# A fitted model's guesses

Calculations on Sr2Li2Zn15 [R-3m] with ML-r²SCAN yield an incompressibility of 64 GPa. Calculations on Rb5Ca3Mn2Mo4O20 [Pm] with ML-r²SCAN yield an incompressibility of 53 GPa. Calculations on K3TbMo2O6 [C2/m] with ML-r²SCAN+U yield an incompressibility of 101 GPa. With ML-r²SCAN, we obtain for Sb3IrO [Cmcm] an incompressibility of 94 GPa. Calculations on Tb7Cu2Pd17PtPb7 [P3m1] with ML-r²SCAN yield an incompressibility of 111 GPa. Calculations on Ag3GaAl6 [P-3m1] with ML-r²SCAN yield an incompressibility of 93 GPa. Calculations on Mn2Be4Co5Ge [Cmmm] with ML-r²SCAN yield an incompressibility of 179 GPa. Calculations on Gd2Ni2O5 [Pna21] with ML-r²SCAN+U yield an incompressibility of 142 GPa.